# Machine-learning estimates for possibly hypothetical materials

compound  space group  functional  hole mass [m_e]
C9H17SbO3  P-1  ML-r2SCAN+rVV10  7.3
BaTm₂Te₄  Pnma, no. 62  ML-r2SCAN+rVV10  0.50
Rb₂TlYF₈  Pbcn, no. 60  ML-DFT-r2SCAN  13.7
CaTiNiPtBi₂  Pca2₁, no. 29  ML-DFT-r2SCAN  0.67
Bi₈SiF₆  Amm2, no. 38  ML-DFT-r2SCAN  0.45
Cs₂WF₈  Imm2, no. 44  ML-DFT-r2SCAN  25.7
K2Cd2Sn2O7  P-31m  ML-DFT-r2SCAN  3.4
K₆MnBr₈  P2₁2₁2, no. 18  ML-r2SCAN+rVV10  12.6
C₁₅H₁₆O₂P₂  P-1, no. 2  ML-r2SCAN+rVV10  9.9
Ag₅OICl₂  Immm, no. 71  ML-r2SCAN+rVV10  0.79
KC₆OF₅·2H₂O  C2/c, no. 15  ML-r2SCAN+rVV10  6.8
Ca₃ZnCoO₆  R-3c, no. 167  ML-r2SCAN+U  3.05
Sr₂Pb₂GdLi₃O₈  P2₁/c, no. 14  ML-DFT-r2SCAN  1.93
Mg₂CaBaO₄  I-42m, no. 121  ML-DFT-r2SCAN  2.19
Li₃BaMnN₃  R-3, no. 148  ML-DFT-r2SCAN  5.8
CsBaB₃O₆  P321, no. 150  ML-DFT-r2SCAN  3.2
FrAlF₄·2H₂O  C2/c, no. 15  ML-DFT-r2SCAN  13.4
BaCaZn₂O₂Se₂  P3m1, no. 156  ML-DFT-r2SCAN  1.03
K₂HfBr₄Cl₂  C2/m, no. 12  ML-r2SCAN+rVV10  1.44
CsKAgTeBr  Cmc2₁, no. 36  ML-r2SCAN+rVV10  0.78
Cs₂FrSbBr₆  P2₁/c, no. 14  ML-r2SCAN+rVV10  5.0
Na₂HgCdCl₆  R3, no. 146  ML-r2SCAN+rVV10  3.01
K₂NaBiBr₆  P2₁/c, no. 14  ML-r2SCAN+rVV10  5.6
MnCO₃  Pnma, no. 62  ML-r2SCAN+U  4.6
NaNO₃  R-3, no. 148  ML-r2SCAN+rVV10  10.7
Li₆NbFe₃Pd₂O₁₄  C2/m, no. 12  ML-r2SCAN+U  3.6
Ra₃Mn₃V₆O₁₃  P-1, no. 2  ML-DFT-r2SCAN  7.7
Ba₃SmAlS₆  R-3c, no. 167  ML-r2SCAN+rVV10  1.67
Sr4Li9Ta3V2S20  P-43m  ML-r2SCAN+rVV10  8.7
AgScGe₂O₆  C2/c, no. 15  ML-DFT-r2SCAN  6.6
CuCd₂InS₄  I-42m, no. 121  ML-r2SCAN+rVV10  1.21
Bi2CoO5  P21/c  ML-DFT-r2SCAN  4.0